Estimates for ideal, clean interfaces

We ran ML-predicted r2SCAN+rVV10 on SrMg2Sb2(0001) covered by Co2MnSi(111) (remark: this method failed a lab check: work of separation) and found that its ideal work of separation is 2.2 J m-2.
We ran ML-predicted r2SCAN+rVV10 on P42/n Nb3Si(100) on Pnma TiSi(210) and found that its ideal work of separation is 3.6 J m-2.
When Ti5Al2C3(0001) covered by Nb5B6(010) is calculated with ML-predicted r2SCAN+rVV10, the ideal work of separation is 4.1 J m-2.
We ran ML-predicted r2SCAN+rVV10 on I4/mmm Sr4As2O(101) on P312 SrGeTeO6(0001) and found that its ideal work of separation is 1.4 J m-2.
When InGaSb2(100) [zincblende (110)] covered by lutetium monosulfide (100) is calculated with ML-predicted r2SCAN+rVV10 (remark: this method failed a lab check: work of separation), the ideal work of separation is 1 J m-2.
When a vanadium(110)/tungsten carbide-type molybdenum monocarbide (10−11) stack is calculated with ML-predicted r2SCAN+rVV10 (remark: this method has passed no lab check, and failed one on pairs that react), the ideal work of separation is 5.2 J m-2.
We ran ML-predicted r2SCAN+rVV10 on lutetium(10-10) covered by copper germanium telluride (121) and found that its ideal work of separation is 2.9 J m-2.
When NbGa3(001) covered by hexagonal carbon(0001) is calculated with ML-predicted r2SCAN+rVV10, the ideal work of separation is 0.3 J m-2.